Within ML-r²SCAN+rVV10, a Mg(0001)/KInTe$_2$(100) junction (remark: this method failed a lab check) is found to have a work of separation (WoS) of 0.42 J/m^2.
triclinic Y$_{12}$Sn$_2$GeTe$_2$O$_{30}$ [P$\bar{1}$] was studied in ML-DFT-r2SCAN, where its r2SCAN-calculated ε$_{inf}$ equals 3.96.
Within ML-r²SCAN+rVV10 with HSE06 band edges, P4/mmm Ba2Nb5O9(001) on I41/a CaMoO4(001) (remark: this method failed a lab check) is found to have an electron Schottky barrier of 0.36 eV.
AlSiHfON glass (20.5 at.% Al, 13.4 at.% Si, 8 at.% Hf, 27.3 at.% O and 30.8 at.% N) was studied in ML-r²SCAN with HSE06's shift (remark: a learned potential made the glass; this method failed a lab check), where its estimated Tauc gap energy E$_T$ equals 4.15 eV.
a film of Ti$_3$AlC$_2$ on CdZnTe$_2$(110) was studied in ML-r²SCAN with HSE06 band edges (remark: this method failed a lab check), where its electron Schottky barrier equals 0.40 eV.
rhombohedral Y$_2$PdSi$_3$ [R3] was studied in ML-DFT-r2SCAN, where its bulk elastic modulus equals 106 GPa.
Within ML-DFT-r2SCAN, hexagonal InIrO$_3$ [P6$_3$22] is found to have a formation energy of -1.17 eV per atom.
Within an ML model of a dielectric-dependent hybrid + SOC, the interface of β-(Al$_{0.125}$Ga$_{0.875}$)$_2$O$_3$ with β-Al$_{0.75}$In$_{0.5}$Ga$_{0.75}$O$_3$, strained to β-Al$_{0.25}$In$_{0.25}$Ga$_{1.5}$O$_3$ (010) (remark: this method failed a lab check) is found to have a band offset CBM(β-Al$_{0.75}$In$_{0.5}$Ga$_{0.75}$O$_3$) − CBM(β-Al$_{0.25}$Ga$_{1.75}$O$_3$) of -0.22 eV.